Estimates, from a fitted model

Columns: ML-estimated thermal conductivity [W/(m K)]; ML-estimated average volume per atom [Å³/atom]
Be4Hf3S10 is 2.59, 18.57
Mg6Ga16Si7 is 19.4, 18.51
TbI2 is 2.18, 35.9
Mn0.001Ca2.73F0.27 is 41.5, 39.3
Mn(BS2)2 is 6.0, 16.84
LiY0.95Er0.05F4 is 5.1, 11.94
Rb4TmZr2F15 is 1.25, 16.75
SbO is 3.54, 18.10
Cr4SnP12 [Im-3] is 5.6, 14.94
RbZnI3 is 0.447, 40.6
MgB1.91C0.09 is 70, 9.69
Ca3Rh4O9 [Cmm2, #35] is 5.8, 11.16
Al3FeSiCoO9 is 4.57, 10.26
DyAsSe is 1.97, 21.9
Rb3Lu2I6F3 is 0.73, 34.0
Zn0.85Be0.15Se is 4.66, 21.8
Ca0.9Cu0.1O is 5.9, 13.61
Cs0.24Rb2.76Bi2I6Cl3 is 0.221, 40.9
Ca2.958Mn0.003Fe0.099Al1.7848Bi0.1552Si3O12 is 5.9, 10.58
Mo0.86Ta0.14Se2 is 10.8, 20.1
Sr2MgRuO6 is 3.45, 12.22
V2NiSe5 is 2.11, 18.68
NaBr3F10 is 0.90, 16.01
Ca3B2As4 is 4.09, 22.4
SmSb0.9Te1.1 is 10.0, 28.7
Ca2Nd6Hf7O25 is 1.62, 13.58
TlAg3O2 is 0.92, 17.80
Nd2Gd2Lu2O9 is 2.07, 14.61
GaVPt2 is 7.5, 14.56
Al6In2SiSe14 is 0.87, 25.5
NaBiF4 is 1.14, 14.33
LiNbN is 32.8, 11.25